Within ML-r²SCAN, a single Al ↔ Ti site swap in Al₁₂Ti (Im3̄, no. 204) (charge: 0) is found to have an energy cost of swapping two nearby atoms of 1.49 eV.
Within ML-r²SCAN+rVV10, H₂₁C₂₇SN₄ (R3, no. 146) is found to have a hole effective mass of 8.6 m0.
The (120) surface of FeCu₂GeS₄ (Pmn2₁, no. 31) (from the bulk band edges) was studied in ML-r²SCAN, where its ionisation energy equals 5.25 eV.
Within ML-r²SCAN+rVV10, Ca₂LiBr₅ (C2, no. 5) is found to have a m_e* of 0.64 m0.
The (001) surface of AlCsSe₂ (I4̄2d, no. 122) was studied in ML-r²SCAN+rVV10, where its ionisation energy equals 4.53 eV.
Cd2SiO5 (Imm2) was studied in ML-r²SCAN, where its m_e* equals 0.47 m0.
Ni₄Co₂H₉F₃ (P1, no. 1) was studied in ML-r²SCAN+U+rVV10, where its m_e* equals 4.8 m0.
Within ML-r²SCAN, Se in dilute solid solution in Ag (P6₃/mmc, no. 194) is found to have an enthalpy of solution from the pure element of 0.10 eV.
Sn₃Ta₄RaO₁₄ (P1̄, no. 2) was studied in ML-HSE, where its static dielectric constant ε_0 equals 50.5.
the Ge–In₀.₀₆₂₅Al₀.₁₂₅Ga₀.₈₁₂₅P₀.₈₇₅Sb₀.₁₂₅ heterointerface on GaP(001) was studied in ML-HSE06 + SOC (remark: this method failed a lab check), where its conduction band offset E_c(In₀.₀₆₂₅Al₀.₁₂₅Ga₀.₈₁₂₅P₀.₈₇₅Sb₀.₁₂₅) − E_c(Ge) equals 0.07 eV.
Within ML-r²SCAN, Li16W7O29 (Pm) is found to have a ΔH_f of -2.38 eV atom⁻¹.
Within ML-r²SCAN+rVV10 with HSE06 band edges, Fm-3m LaN(100) on F-43m GaAs(110), fit 2 is found to have a valence band offset E_v(LaN) − E_v(GaAs) of -0.21 eV.